Estimated by a model fitted to DFT

formula, functional, remark, work of separation per unit area [J/m2]
Fm-3m Pd(110) grown on I-42m Cu₂CdSnTe₄(101), estimated r²SCAN+rVV10, this method failed a lab check: work of separation, 2.7
Pm-3m RuAl(111) grown on P3₁21 Se(10-10), estimated r²SCAN+rVV10, this method failed a lab check: work of separation, 3.52
Fd-3m Bi₂Ir₂O₇(100) grown on I4/mmm Hf₃Te₂(001), estimated r²SCAN+rVV10, -, 0.52
C2/m Ni₃Sn₄(100) grown on Pbam Y₄C₅(010), estimated r²SCAN+rVV10, -, 2.66
I4/m Nb₄N₅(100) grown on P-62m Pt₂Ge(10-10), estimated r²SCAN+rVV10, -, 2.4
Fm-3m Cu(110) grown on P6₃/mmc Co(0001), estimated r²SCAN+rVV10, -, 3.16
Pnnm Pd2B(101) on R3m NiS(11-20), estimated r²SCAN+rVV10, -, 1.62
P-62m Pd2Si(10-10) on R-3m PdCoO2(0001), estimated r²SCAN+rVV10, -, 4.24
P6/mmm ZrB₂(11-20) grown on P6₃/mmc Co(10-11), estimated r²SCAN+rVV10, -, 4.05
Fm-3m LaH2(111) on R-3m Cs2O(0001), estimated r²SCAN+rVV10, this method failed a lab check: work of separation, 0.27
Pm-3m LaPd3(100) on Imm2 Cu2GeTe3(010), estimated r²SCAN+rVV10, -, 1.82
P21/m Ir4Si5(10-1) on Pm-3m Sc3InN(111), estimated r²SCAN+rVV10, -, 3.28
I4/m Hf₅Te₄(110) grown on Pm-3m ScRh₃(100), estimated r²SCAN+rVV10, -, 2.83
Im-3m V(110) grown on Fm-3m KF(100), estimated r²SCAN+rVV10, this method failed a lab check: work of separation, 0.45
Pnma FeB(001) grown on Amm2 KNbO₃(100), estimated r²SCAN+rVV10, this method failed a lab check: work of separation, 0.57
I-4 Cu2ZnGeTe4(001) on Fd-3m Si(100), estimated r²SCAN+rVV10, -, 1.47
P-62m Pd₂Ge(10-10) grown on I4/mmm In(110), estimated r²SCAN+rVV10, -, 2.36
P63/mmc SrCuAs(0001) on P63mc CdS(11-20), estimated r²SCAN+rVV10, -, 1.39
Fm-3m GeTe(100) grown on R-3m Cs₂O(10-14), estimated r²SCAN+rVV10, -, 0.45
Fm-3m Co₂MnSn(111) grown on P6₄22 TaSi₂(0001), estimated r²SCAN+rVV10, -, 4.69
Im-3m W(110) grown on P6₃mc CdBr₂(0001) [4H polytype], estimated r²SCAN+rVV10, this method failed a lab check: work of separation, 0.33
Pnma Ni₃B(010) grown on Cmcm CrB(111), estimated r²SCAN+rVV10, -, 5.1
I4₁/a CaZnF₄(112) grown on I4₁/amd ThSiO₄(100), estimated r²SCAN+rVV10, -, 1.49
Pm-3m LuPd(100) grown on Pna2₁ MgGeN₂(100), estimated r²SCAN+rVV10, this method failed a lab check: work of separation, 2.91